Estimated by a model fitted to DFT

With ML-predicted DFT-HSE06, we obtain for a pair made of a titanium dopant on a zirconium site and an interstitial iron atom in monoclinic ZrO2 (remark: shallow levels aren't counted) an E(+3/+2) - E_VBM of 1.6 eV.
With ML-predicted DFT-HSE06, we obtain for P on Ge's site next to interstitial C in diamond-cubic Ge (space group Fd-3m) (remark: shallow levels aren't counted) an E(+1/0) - E_VBM of 0.35 eV.
With ML-DFT-r2SCAN, we obtain for Lu_i migration in rhombohedral TaLiO3 (space group R3c, No. 161) (q = +1) a migration barrier of 1.9 eV.
Calculations on As on Al's site next to Mg on Al's site in alpha-Al2O3 (space group R-3c) with ML-predicted DFT-HSE06 (remark: shallow levels aren't counted) yield an E(−1/−3) - E_VBM of 6.39 eV.
Calculations on N on O's site next to Sn on Hf's site in monoclinic HfO2 (space group P21/c) with ML-estimated DFT-HSE06 yield an Eb (N_O⁺⁵ + Sn_Hf⁰ -> (N_O-Sn_Hf)⁺⁵, positive means attraction) of 0.4 eV.
Calculations on a pair made of a sodium dopant on an indium site and an interstitial chlorine atom in bixbyite In2O3 with ML-predicted DFT-HSE06 (remark: shallow levels aren't counted) yield an E_CBM - E(+1/0) of 1.96 eV.
With surrogate DFT-HSE06, we obtain for Be on W's site next to Sr on W's site in 2H-WSe2 (space group P63/mmc) an Eb (neutral pair from neutral constituents, positive means attraction) of 2.2 eV.
With ML-estimated DFT-HSE06, we obtain for a pair made of a vacant sulfur site and an interstitial iron atom in zinc-blende ZnS (remark: shallow levels aren't counted) an E(+1/0) - E_VBM of 2.01 eV.
With ML-DFT-r2SCAN, we obtain for interstitial vanadium diffusion in InP (q = +1) a migration barrier of 1.01 eV.
With estimated DFT-r2SCAN, we obtain for Ge migration by the interstitial mechanism in YF3 (space group Pnma) (orthorhombic, charge +4) a migration barrier of 2.02 eV.
With ML-DFT-HSE06, we obtain for vacancy-assisted diffusion of substitutional arsenic on oxygen sites in zircon-type ZrSiO4 (space group I41/amd, No. 141) (q = +1) a migration barrier of 2.69 eV.
Calculations on a pair made of a substitutional barium impurity and an interstitial chromium atom in Si with ML-estimated DFT-HSE06 yield an Eb (neutral pair from neutral constituents, positive means attraction) of 1.56 eV.
Calculations on a pair made of a fluorine dopant on an oxygen site and an indium dopant on a scandium site in C-type Sc2O3 with estimated DFT-HSE06 yield an Eb (n-type limit, EF = Ec, positive means attraction) of 0.61 eV.
With ML-DFT-HSE06, we obtain for a pair made of a chlorine dopant on a nitrogen site and a hafnium dopant on an aluminum site in AlN an Eb (Cl_N⁰ + Hf_Al⁺¹ -> (Cl_N-Hf_Al)⁺¹, positive means attraction) of 1.27 eV.
Calculations on a pair made of an aluminum dopant on a gallium site and a silicon dopant on a zinc site in monoclinic ZnGaInO4 (space group P2/m, No. 10) (compositionally ordered alloy) with surrogate DFT-HSE06 yield an Eb (p-type limit, EF = Ev, positive means attraction) of 0.01 eV.
With ML-DFT-HSE06, we obtain for a pair made of a phosphorus dopant on an oxygen site and a tantalum dopant on a titanium site in anatase TiO2 an Eb (P_O⁺⁵ + Ta_Ti⁺¹ -> (P_O-Ta_Ti)⁺⁶, positive means attraction) of -0.45 eV.
Calculations on a pair made of a vacant zirconium site and an interstitial sodium atom in monoclinic ZrHfO4 (space group Pc, No. 7) (compositionally ordered alloy) with surrogate DFT-HSE06 yield an Eb (neutral pair from neutral constituents, positive means attraction) of 5.7 eV.
Calculations on B_i migration in β-Si3N4 (space group P63/m, No. 176) (q = 0) with ML-predicted DFT-r2SCAN yield a migration barrier of 1.06 eV.
With ML-DFT-HSE06, we obtain for a pair made of an aluminum dopant on a gallium site and a fluorine dopant on an arsenic site in GaAs (remark: shallow levels aren't counted) an E(+2/0) - E_VBM of 0.64 eV.
Calculations on Si on C's site next to interstitial N in C (space group Fd-3m) with ML-estimated DFT-HSE06 yield an Eb (EF = Ev + Eg/2, positive means attraction) of 0.29 eV.
Calculations on a pair made of a scandium dopant on a molybdenum site and a tantalum dopant on a molybdenum site in 2H-MoS2 (space group P63/mmc, No. 194) with ML-DFT-HSE06 yield an Eb (Sc_Mo⁻¹ + Ta_Mo⁻¹ -> (Sc_Mo-Ta_Mo)⁻², positive means attraction) of -0.51 eV.
With ML-predicted DFT-r2SCAN, we obtain for vacancy-assisted diffusion of substitutional hafnium on cadmium sites in CdTe (q = 0) a migration barrier of 1.35 eV.
With ML-predicted DFT-r2SCAN, we obtain for Te_i migration in ZnO (q = +4) a migration barrier of 1.42 eV.
With ML-DFT-HSE06, we obtain for La on Si's site next to interstitial Fe in 4H-SiC (space group P63mc) an Eb (La_Si⁻¹ + Fe_i⁰ -> (La_Si-Fe_i)⁻¹, positive means attraction) of 0.43 eV.
Calculations on a pair made of a lithium dopant on a lanthanum site and an interstitial manganese atom in hexagonal La2O3 (space group P-3m1, No. 164) with ML-estimated DFT-HSE06 yield an Eb (Li_La⁻² + Mn_i⁺² -> (Li_La-Mn_i)⁰, positive means attraction) of 1.64 eV.
With ML-DFT-HSE06, we obtain for a pair made of a phosphorus dopant on an aluminum site and a vacant aluminum site in AlAs an Eb (P_Al⁺¹ + Vac_Al⁻² -> (P_Al-Vac_Al)⁻¹, positive means attraction) of 1.93 eV.
Calculations on Cl on Sb's site next to F on Sb's site in zinc-blende GaSb (space group F-43m) with surrogate DFT-HSE06 yield an Eb (neutral pair from neutral constituents, positive means attraction) of 1.08 eV.
Calculations on a pair made of a niobium dopant on a silicon site and an interstitial copper atom in quartz (SiO2) (space group P3221, No. 154) with surrogate DFT-HSE06 yield an Eb (Nb_Si⁰ + Cu_i⁺¹ -> (Nb_Si-Cu_i)⁺¹, positive means attraction) of 0.58 eV.
With surrogate DFT-HSE06, we obtain for a pair made of a magnesium dopant on a gallium site and a selenium dopant on an oxygen site in beta-Ga2O3 (space group C2/m, No. 12) (remark: shallow levels aren't counted) an E(+3/+1) - E_VBM of 1.23 eV.
With surrogate DFT-HSE06, we obtain for a pair made of a manganese dopant on a tin site and an interstitial potassium atom in rutile SnO2 an Eb (Mn_Sn⁺² + K_i⁺¹ -> (Mn_Sn-K_i)⁺³, positive means attraction) of -0.45 eV.
Calculations on a pair made of a silicon dopant on a gallium site and an interstitial lithium atom in GaN with ML-DFT-HSE06 yield an Eb (neutral pair from neutral constituents, positive means attraction) of -0.5 eV.
Calculations on a pair made of a phosphorus dopant on a germanium site and a scandium dopant on a germanium site in zinc-blende SiGe (space group F-43m, No. 216) (compositionally ordered alloy) with surrogate DFT-HSE06 yield an Eb (P_Ge⁺¹ + Sc_Ge⁻¹ -> (P_Ge-Sc_Ge)⁰, positive means attraction) of 0.46 eV.